Predictions of a model fitted to DFT for possibly hypothetical materials (not simulated directly)

With ML-r²SCAN, we obtain for Au2 Ga4 Hf1 Mg4 Zn2 in Cm, #8 a rms Fermi velocity of 7.32 ×10⁵ m/s.
Calculations on Hf1 Pt2 in I4/mmm, #139 with ML-r²SCAN yield a rms Fermi velocity of 5.90 ×10⁵ m/s.
With ML-r²SCAN, we obtain for Ba9 Ir8 Ni4 Y21 in C2/m, #12 a rms Fermi velocity of 2.05 ×10⁵ m/s.
Calculations on Fe2CuP in P21/c with ML-r²SCAN yield a rms Fermi velocity of 2.37 ×10⁵ m/s.
Calculations on HfNiAu in I4mm with ML-r²SCAN yield a rms Fermi velocity of 5.91 ×10⁵ m/s.
Calculations on manganese monosilicide in P2<sub>1</sub>/c, #14 with ML-r²SCAN yield a rms Fermi velocity of 2.98 ×10⁵ m/s.
With ML-r²SCAN, we obtain for Ca2 P3 Rh7 Y1 in I-4m2, #119 a rms Fermi velocity of 3.42 ×10⁵ m/s.
Calculations on Ge4 Rh2 Sr1 in Pnma, #62 with ML-r²SCAN yield a rms Fermi velocity of 4.46 ×10⁵ m/s.
Calculations on Ba5InSi2 in I4/mcm with ML-r²SCAN yield a rms Fermi velocity of 2.30 ×10⁵ m/s.
Calculations on Cr1 S4 Ta1 in P2/m, #10 with ML-r2SCAN+rVV10 yield a rms Fermi velocity of 2.35 ×10⁵ m/s.
Calculations on Mn1 Sb1 Sn3 Th1 in P2<sub>1</sub>/c, #14 with ML-r²SCAN yield a rms Fermi velocity of 3.86 ×10⁵ m/s.
Calculations on As1 Si2 Ti5 in I4/mcm, #140 with ML-r²SCAN yield a rms Fermi velocity of 2.16 ×10⁵ m/s.
Calculations on Ag1 Al3 Ca3 Ge2 in P-62m, #189 with ML-r²SCAN yield a rms Fermi velocity of 5.40 ×10⁵ m/s.
With ML-r²SCAN, we obtain for Ca2Mg3Cu2 in C2/m a rms Fermi velocity of 6.85 ×10⁵ m/s.
Calculations on Au1 Cr2 Pt9 in P4/mmm, #123 with ML-r²SCAN yield a rms Fermi velocity of 2.91 ×10⁵ m/s.
Calculations on Bi8 Cu32 Ga3 Pd21 in Pn-3, #201 with ML-r²SCAN yield a rms Fermi velocity of 4.94 ×10⁵ m/s.
Calculations on Ca1 Mn1 Sc2 in Pm, #6 with ML-r²SCAN yield a rms Fermi velocity of 2.02 ×10⁵ m/s.
With ML-r2SCAN+rVV10, we obtain for Ba6 S5 in C2/m, #12 a rms Fermi velocity of 3.50 ×10⁵ m/s.
With ML-r²SCAN, we obtain for Sc5 Sn6 Y5 in Amm2, #38 a rms Fermi velocity of 2.22 ×10⁵ m/s.
Calculations on As1 Pr2 Se1 in R-3m, #166 with ML-r²SCAN yield a rms Fermi velocity of 7.87 ×10⁵ m/s.
With ML-r2SCAN+rVV10, we obtain for Al3 Ca3 Cu1 Rh2 Sr3 in I4/m, #87 a rms Fermi velocity of 3.59 ×10⁵ m/s.
With ML-r²SCAN, we obtain for Ca2 Ir1 Ni4 Sb3 in P-4m2, #115 a rms Fermi velocity of 3.48 ×10⁵ m/s.
Calculations on LaPdSn2As2 in P4mm with ML-r2SCAN+rVV10 yield a rms Fermi velocity of 7.33 ×10⁵ m/s.
With ML-r²SCAN, we obtain for YPt2 in P63/mmc a rms Fermi velocity of 3.97 ×10⁵ m/s.
Calculations on AuZnGa4 in P222 with ML-r²SCAN yield a rms Fermi velocity of 9.0 ×10⁵ m/s.
Calculations on V16Se7 in I-43m with ML-r²SCAN yield a rms Fermi velocity of 1.19 ×10⁵ m/s.
Calculations on Ag2 Ca2 Ga1 in P4/mbm, #127 with ML-r²SCAN yield a rms Fermi velocity of 6.06 ×10⁵ m/s.
With ML-r²SCAN, we obtain for In1 Ni4 Ti3 in P4/mmm, #123 a rms Fermi velocity of 2.90 ×10⁵ m/s.
With ML-r²SCAN, we obtain for Cu2 Ga4 La3 in Cm, #8 a rms Fermi velocity of 3.07 ×10⁵ m/s.
Calculations on Sc2InN in P63/mmc with ML-r²SCAN yield a rms Fermi velocity of 4.80 ×10⁵ m/s.
With ML-r²SCAN, we obtain for Hf3Sc2Ge3Pd2 in Pbcm a rms Fermi velocity of 2.18 ×10⁵ m/s.
With ML-r²SCAN, we obtain for Ga2 Si4 Sr3 in C2/m, #12 a rms Fermi velocity of 5.42 ×10⁵ m/s.